Estimated by a model fitted to DFT

Task: estimate the surrogate HSE06 result for a complex of substitutional F on the O sublattice and substitutional Mo on the Ge sublattice in rutile GeO2 (remark: shallow levels aren't counted).
Answer: thermodynamic charge transition level (+1/0) from the valence band 3.71 eV